Crystal	Space group	Functional	Vibrational contribution to the free energy at 100 K [meV per atom]
Pd₃SnO₈	P2	ML-DFT-r2SCAN	74
BiPdTaS6	P-31c	ML-DFT-r2SCAN	33
Ra₂Gd₂Si₄S₁₃	C2/c	ML-DFT-r2SCAN	41
SrHgAs₂O₇	Pca2₁	ML-DFT-r2SCAN	63
ZrPbO4	C2/c	ML-DFT-r2SCAN	60
RaCe2S3	P-3m1	ML-r2SCAN+rVV10	23
AlP₃Br₂₁Cl₃	P6₃/m	ML-r2SCAN+rVV10	19
MnRhPtO₆	P3̄1c	ML-r2SCAN+U	71
TaSi6Bi2B3Pd3	P1	ML-DFT-r2SCAN	51
Lu₂AlVO₆	R3	ML-r2SCAN+U	66
LiCu₂TaS₄	P4̄2m	ML-DFT-r2SCAN	38
LiZrIrGe	F4̄3m	ML-DFT-r2SCAN	36
ZnCr₂B₂O₇	R32	ML-DFT-r2SCAN	98
Na₄CuAuMn₂	C2/m	ML-DFT-r2SCAN	17
YAlGe₂	P4/nmm	ML-DFT-r2SCAN	28
Y₂Pd₂O₇	P3m1	ML-DFT-r2SCAN	68
TlEuSe₂	R3̄m	ML-r2SCAN+rVV10	7
FePdTiSe₄	Cm	ML-DFT-r2SCAN	22
CaMg₂As₂	P3̄m1	ML-r2SCAN+rVV10	32
Al₂HfS₅	P3₁12	ML-r2SCAN+rVV10	45
InCo2S3	Cmcm	ML-DFT-r2SCAN	32
Be₃GaAlSe₆	R3	ML-DFT-r2SCAN	44
KTlCo4Se6	I-4m2	ML-DFT-r2SCAN	18
CsIn₄B₃O₁₁	P6₃/mmc	ML-r2SCAN+U	84
LaBS₃	Pnma	ML-DFT-r2SCAN	51
Ga₇AlP₈	F4̄3m	ML-DFT-r2SCAN	46
Cu2GeTeS2	Imm2	ML-DFT-r2SCAN	27
Ca₂BiTaO₆	Cmc2₁	ML-DFT-r2SCAN	55
GaCu₆Ge₂Te₄S₅	Imm2	ML-DFT-r2SCAN	26
CaCuO₂	Cmcm	ML-r2SCAN+U	55
Hg₃AsSe₄Cl	P6₃mc	ML-r2SCAN+rVV10	11
Cs₂Si₃NiTeAs₁₀	C2	ML-DFT-r2SCAN	25